Machine-learning estimates, not calculations

{"formula": "RuAl(110) on top of Nb2C(01−11)", "xc": "ML-predicted r2SCAN+rVV10", "remark": "this method has passed no lab check, and failed one on pairs that react", "work of separation [J/m²]": 4.2}
{"formula": "K(110) on ZrO2(101) (tetragonal zirconia structure)", "xc": "ML-predicted r2SCAN+rVV10", "remark": "this method failed a lab check: a work of adhesion's change between two substrates", "work of separation [J/m²]": 0.6}
{"formula": "Fm-3m Ir(100) on I-42d CuAlTe2(001)", "xc": "ML-predicted r2SCAN+rVV10", "remark": "this method failed a lab check: work of separation", "work of separation [J/m²]": 3.3}
{"formula": "TiRu(111) [Pm-3m]/Ag(110) [Fm-3m]", "xc": "ML-predicted r2SCAN+rVV10", "work of separation [J/m²]": 2.9}
{"formula": "Mo2C(101) [Pbcn]/TbVO4(100) [I41/amd]", "xc": "ML-predicted r2SCAN+rVV10", "remark": "this method failed a lab check: work of separation", "work of separation [J/m²]": 1.8}
{"formula": "TlBiTe2(0001) [R-3m]/HfSe2(0001) [P-3m1]", "xc": "ML-predicted r2SCAN+rVV10", "work of separation [J/m²]": 0.3}
{"formula": "Pd(111) [Fm-3m]/Bi2Te3(0001) [R-3m]", "xc": "ML-predicted r2SCAN+rVV10", "remark": "this method failed a lab check: work of separation", "work of separation [J/m²]": 1.6}
{"formula": "AuSn(0001) [P63/mmc]/Sr2NBr(0001) [R-3m]", "xc": "ML-predicted r2SCAN+rVV10", "remark": "this method failed a lab check: work of separation", "work of separation [J/m²]": 0.4}
{"formula": "Pt2Si3(0001) [P63/mmc]/Ho2O2Se(01-11) [P-3m1]", "xc": "ML-predicted r2SCAN+rVV10", "remark": "this method failed a lab check: work of separation", "work of separation [J/m²]": 1.6}
{"formula": "Be(0001) on top of ZrN(001)", "xc": "ML-predicted r2SCAN+rVV10", "remark": "this method has passed no lab check, and failed one on pairs that react", "work of separation [J/m²]": 2.3}
{"formula": "SrSb2O6(10-11) [P-31m]/InSe(0001) [P63/mmc]", "xc": "ML-predicted r2SCAN+rVV10", "work of separation [J/m²]": 0.3}
{"formula": "Li(100) [Im-3m]/BaPbO3(100) [Imma]", "xc": "ML-predicted r2SCAN+rVV10", "remark": "this method failed a lab check: work of separation", "work of separation [J/m²]": 4.4}
{"formula": "Ti2O3(01-12) [R-3c]/Nb3Si(100) [P42/n]", "xc": "ML-predicted r2SCAN+rVV10", "work of separation [J/m²]": 3.2}
{"formula": "PbTe(100) [Fm-3m]/MgB4(101) [Pnma]", "xc": "ML-predicted r2SCAN+rVV10", "work of separation [J/m²]": 1.4}
{"formula": "F-43m GaAs(100) on Pnma Sr2Sn(001)", "xc": "ML-predicted r2SCAN+rVV10", "work of separation [J/m²]": 1.3}
{"formula": "Pt(111) [Fm-3m]/Hf5Ge3(10-10) [P63/mcm]", "xc": "ML-predicted r2SCAN+rVV10", "work of separation [J/m²]": 5.5}
{"formula": "SrTa2O6(100) [Pnma]/ZrSe3(101) [P21/m]", "xc": "ML-predicted r2SCAN+rVV10", "work of separation [J/m²]": 0.4}
{"formula": "Al(110) [Fm-3m]/GeO2(100) [P42/mnm]", "xc": "ML-predicted r2SCAN+rVV10", "remark": "this method failed a lab check: work of separation", "work of separation [J/m²]": 1.6}
{"formula": "Nb2AlC(0001) [P63/mmc]/Ga4GeO8(20-1) [C2/m]", "xc": "ML-predicted r2SCAN+rVV10", "remark": "this method failed a lab check: work of separation", "work of separation [J/m²]": 3.8}
{"formula": "Ca(111) on NaF(110) (rock salt structure)", "xc": "ML-predicted r2SCAN+rVV10", "remark": "this method failed a lab check: a work of adhesion's change between two substrates", "work of separation [J/m²]": 0.7}
{"formula": "MoP(0001) [P-6m2]/AlPO4(0001) [P3121]", "xc": "ML-predicted r2SCAN+rVV10", "remark": "this method failed a lab check: work of separation", "work of separation [J/m²]": 2.2}
{"formula": "Pbam Y4C5(110) on P63/mmc Be(10-10)", "xc": "ML-predicted r2SCAN+rVV10", "work of separation [J/m²]": 2.3}
{"formula": "PdHg(101) [P4/mmm]/ZnF2(110) [P42/mnm]", "xc": "ML-predicted r2SCAN+rVV10", "remark": "this method failed a lab check: work of separation", "work of separation [J/m²]": 0.5}
{"formula": "TmAu(110) [Pm-3m]/BaTiO3(100) [P4mm]", "xc": "ML-predicted r2SCAN+rVV10", "remark": "this method failed a lab check: work of separation", "work of separation [J/m²]": 2.6}
{"formula": "Ba(110) on top of rutile-type SiO2(100)", "xc": "ML-predicted r2SCAN+rVV10", "remark": "this method failed a lab check: a work of adhesion's change between two substrates", "work of separation [J/m²]": 1}
{"formula": "ZrN(100) [Fm-3m]/PtAl(110) [P213]", "xc": "ML-predicted r2SCAN+rVV10", "work of separation [J/m²]": 2.5}
{"formula": "P63/mmc Ru(10-11) on R-3m B(01-12)", "xc": "ML-predicted r2SCAN+rVV10", "remark": "this method failed a lab check: work of separation", "work of separation [J/m²]": 5.1}
{"formula": "Ce(111) on top of YAlO3(001)", "xc": "ML-predicted r2SCAN+rVV10", "remark": "this method failed a lab check: a work of adhesion's change between two substrates", "work of separation [J/m²]": 1.9}
{"formula": "NbRuSb(110) [F-43m]/ThSe2(101) [Pnma]", "xc": "ML-predicted r2SCAN+rVV10", "work of separation [J/m²]": 1.3}
{"formula": "Ir(001) on top of rutile-type GeO2(100)", "xc": "ML-predicted r2SCAN+rVV10", "remark": "this method failed a lab check: a work of adhesion's change between two substrates", "work of separation [J/m²]": 1.4}
{"formula": "TaN(10-11) [P-62m]/NbAu2(10-11) [P6/mmm]", "xc": "ML-predicted r2SCAN+rVV10", "work of separation [J/m²]": 3.1}
{"formula": "R3m BaTiO3(11-20) on I-42d CuGaSe2(110)", "xc": "ML-predicted r2SCAN+rVV10", "work of separation [J/m²]": 1.1}